Learned estimates of DFT results for real and hypothetical materials

1. Tl6U2Mo4O21 [P-1, #2]: ML-r²SCAN mh* 3.8 m_e
2. NiPdI5 [P-1, #2]: ML-r2SCAN+U mh* 1.06 m_e
3. InAl4Sb5 [Imm2, #44]: ML-HSE06 estimated energy band gap 1.59 eV
4. Cu2AuSiSe4 [I-42m, #121]: ML-r2SCAN+rVV10 rigidity modulus 19.3 GPa